Machine-learning estimates, not calculations

| formula | theory | remark | result |
|---|---|---|---|
| cubic CsBr(110)/tetragonal BaZrN₂(001) | surrogate r2SCAN+rVV10 | - | interface separation energy 0.5 J/m2 |
| cubic ScSe(100)/B2 TlCl(100) | surrogate r2SCAN+rVV10 | this method failed a lab check: work of separation | interface separation energy 0.3 J/m2 |
| Fm-3m DyH2(111) on R-3m RbPrSe2(10-14) | surrogate r2SCAN+rVV10 | this method failed a lab check: work of separation | interface separation energy 0.7 J/m2 |
| Immm LiC(101) on I41/amd TbAsO4(100) | surrogate r2SCAN+rVV10 | - | interface separation energy 0.6 J/m2 |
| Ibam V6Si5(011) on Cmcm YGe(010) | surrogate r2SCAN+rVV10 | - | interface separation energy 2.5 J/m2 |
| trigonal ZrTe₂(0001)/3C-Ag(100) | surrogate r2SCAN+rVV10 | - | interface separation energy 0.9 J/m2 |
| RuAl(110) on a Ti₅Si₃(10−10) substrate | surrogate r2SCAN+rVV10 | this method has passed no lab check, and failed one on pairs that react | work of interfacial separation per unit area 4.9 J/m2 |
| cubic Mg₂Ge(111)/low-BaSi₂O₅(100) | surrogate r2SCAN+rVV10 | - | interface separation energy 0.6 J/m2 |
| monoclinic TaSb₂(10-1)/A15 W(111) | surrogate r2SCAN+rVV10 | - | interface separation energy 3.1 J/m2 |
| cubic ScAuSn(110)/marcasite-type OsSb₂(110) | surrogate r2SCAN+rVV10 | - | interface separation energy 1.8 J/m2 |
| body-centered cubic Nb(110)/cubic CsBr(110) | surrogate r2SCAN+rVV10 | this method failed a lab check: work of separation | interface separation energy 0.5 J/m2 |
| P63/mmc WS2(0001) on Fm-3m Rb2Se(110) | surrogate r2SCAN+rVV10 | - | interface separation energy 0.3 J/m2 |